Surrogate-model predictions

4H-SiC, Ru atom occupying a C site paired with a F atom at an interstitial site; estimated HSE06 (remark: shallow levels aren't counted); ε(+2/+1) − E_V 1.2 eV
HfZrO4 (Pc), tantalum at a zirconium site paired with interstitial oxygen, an ordered alloy; surrogate HSE06 (remark: shallow levels aren't counted); -1/-2 transition level relative to the CBM (downward) 0.63 eV
monoclinic Ga2O3, C at an interstitial site immediately neighbouring an extra Ga atom between lattice sites; ML-predicted HSE06 (remark: shallow levels aren't counted); thermodynamic +5/+4 level above the valence band 1.66 eV
germanium, interstitial Cr atom next to the Zn_Ge substitutional defect; ML-estimated HSE06; binding energy (positive if they attract) (Fermi level at mid-gap) 1.21 eV
bixbyite In2O3 (Ia-3), Ti at an In site beside Be replacing an In atom; ML-estimated HSE06 (remark: shallow levels aren't counted); transition level for +2/+1 relative to the VBM 0.64 eV
α-Al2O3 (R-3c), Mo occupying one Al site paired with substitutional C on the Al site at nearest-neighbour distance; ML-estimated HSE06; energy lowering upon pairing, C_Al(-3) + Mo_Al(-2) → C_Al–Mo_Al(-5) 1.72 eV
monoclinic HfO2, complex of interstitial Fe and a Li_i interstitial; ML-predicted HSE06 (remark: shallow levels aren't counted); +2/+1 charge-state transition energy above the VBM 3.31 eV
baddeleyite (ZrO2), complex of Be replacing a Zr atom and Si in place of one Zr atom; surrogate HSE06 (remark: shallow levels aren't counted); ε(0/-2) above the valence band maximum 1.59 eV